Machine-learning estimates, not calculations

We ran ML-r2SCAN on diffusion of the Cu_Mg-V_Mg complex in rock-salt MgO (charge state -1) and found that its migration barrier is 2.2 eV.

When germanium interstitial migration in corundum Al2O3 (charge state +2) is calculated with ML-HSE06, the migration barrier is 2.48 eV.

When Ta migration by the interstitial mechanism in In2O3 [Ia-3] (bixbyite, charge +2) is calculated with estimated r2SCAN, the migration barrier is 1.72 eV.

When gold interstitial migration in rhombohedral AlLaO3 (charge state +3) is calculated with ML-estimated r2SCAN, the migration barrier is 2.07 eV.

When Re migration by the interstitial mechanism in Si3N4 [P63/m] (β-phase, charge 0) is calculated with ML-HSE06, the migration barrier is 0.99 eV.

When P migration by the interstitial mechanism in SiC [P63mc] (4H, charge 0) is calculated with ML-predicted HSE06, the migration barrier is 1.65 eV.

We ran ML-predicted r2SCAN on fluorine interstitial migration in tetragonal O3SrTi (charge state -1) and found that its migration barrier is 1.05 eV.

We ran ML-predicted r2SCAN on tellurium interstitial migration in rutile O2Sn (charge state +6) and found that its migration barrier is 1.96 eV.

We ran surrogate r2SCAN on C migration by the interstitial mechanism in Si2N2O [Cmc21] (orthorhombic, charge 0) and found that its migration barrier is 1.95 eV.

We ran ML-predicted r2SCAN on Li migration by the vacancy mechanism in Al [Fm-3m] (fcc, on Al's site, paired with a vacancy of Al) and found that its migration barrier is 0.76 eV.

We ran ML-predicted r2SCAN on silicon interstitial migration in ordered ferroelectric HfO4Zr (charge state +2) and found that its migration barrier is 1.68 eV.

We ran ML-estimated r2SCAN on diffusion of the Pd_C-V_C complex in rock-salt CTa and found that its migration barrier is 3.89 eV.

We ran ML-estimated r2SCAN on copper interstitial migration in polar orthorhombic HfO2 (charge state 0) and found that its migration barrier is 1.2 eV.

When germanium interstitial migration in bixbyite O3Sc2 (charge state +4) is calculated with ML-estimated r2SCAN, the migration barrier is 2.07 eV.

When diffusion of the Be_Ti-V_Ti complex in anatase O2Ti (charge state -6) is calculated with ML-predicted r2SCAN, the migration barrier is 1.91 eV.

We ran ML-predicted r2SCAN on cobalt interstitial migration in monoclinic O2Zr (charge state +2) and found that its migration barrier is 3.14 eV.

We ran estimated r2SCAN on diffusion of the P_O-V_O complex in zircon-type HfO4Si (charge state +1) and found that its migration barrier is 2.53 eV.

When diffusion of the Ta_Ga-V_Ga complex in zinc-blende AsGa (charge state -1) is calculated with ML-HSE06, the migration barrier is 2.08 eV.

We ran ML-estimated r2SCAN on Re migration by the interstitial mechanism in InP [F-43m] (zinc-blende, charge +1) and found that its migration barrier is 1.3 eV.

When Se migration by the vacancy mechanism in Y3Al5O12 [Ia-3d] (garnet, on O's site, paired with a vacancy of O, charge 0) is calculated with surrogate r2SCAN, the migration barrier is 3.54 eV.

We ran ML-estimated r2SCAN on diffusion of the As_S-V_S complex in zinc-blende SZn (charge state +3) and found that its migration barrier is 1.66 eV.

We ran ML-estimated r2SCAN on C migration by the interstitial mechanism in GeO2 [P3121] (α-quartz, charge 0) and found that its migration barrier is 2.27 eV.

We ran ML-estimated r2SCAN on tungsten interstitial migration in cuprite Cu2O (charge state +1) and found that its migration barrier is 0.76 eV.

When Mg migration by the vacancy mechanism in Ge [Fd-3m] (diamond-cubic, on Ge's site, paired with a vacancy of Ge, charge +2) is calculated with surrogate r2SCAN, the migration barrier is 1.21 eV.